ML-r2SCAN gives La3Ge2Cu3 [Cmcm] an ε″ (interband, 3 eV) of 11.4.
ML-r2SCAN predicts that cubic GaTiNb₆ [Pm3̄] has an ε″ (interband, 3 eV) of 18.3.
ML-r2SCAN+rVV10 predicts that tetragonal SnGaAg₂Se₄ [I4̄] has an ε″ (interband, 3 eV) of 5.48.
ML-r2SCAN predicts that rhombohedral Ni₆In₃Al₁₆Mg₃ [R3] has an ε″ (interband, 3 eV) of 18.5.
ML-r2SCAN predicts that tetragonal In₄CoAg₃Ge₃Rh [P4/mmm] has an ε″ (interband, 3 eV) of 15.1.
ML-r2SCAN predicts that rhombohedral GaFe₄Mn₂Ge [R3̄m] has an ε″ (interband, 3 eV) of 14.9.
ML-r2SCAN predicts that Sc3Rh2Mg3 [P-62m] has an ε″ (interband, 3 eV) of 10.5.
ML-r2SCAN gives monoclinic In₄Li₂Pd [C2/m] an ε″ (interband, 3 eV) of 10.2.
ML-r2SCAN predicts that tetragonal CuPd₃Ti₂ [P4mm] has an ε″ (interband, 3 eV) of 22.4.
ML-r2SCAN gives Y4Tc3Cu [Cmmm] an ε″ (interband, 3 eV) of 13.3.
ML-r2SCAN predicts that tetragonal ZnIrLa₂C [P4/mmm] has an ε″ (interband, 3 eV) of 7.72.
ML-r2SCAN+rVV10 predicts that La6SnAs2Te3 [C2/m] has an ε″ (interband, 3 eV) of 7.8.
ML-r2SCAN predicts that tetragonal GaIr₅Nb₄ [P4/mmm] has an ε″ (interband, 3 eV) of 23.5.
ML-r2SCAN gives BaPt2N4 [I41/a] an ε″ (interband, 3 eV) of 6.00.
ML-r2SCAN+rVV10 predicts that orthorhombic AuSi₃Te₄ [Imm2] has an ε″ (interband, 3 eV) of 17.6.
ML-r2SCAN gives tetragonal BiIn₄Cu₃Sr₂ [P4̄m2] an ε″ (interband, 3 eV) of 12.2.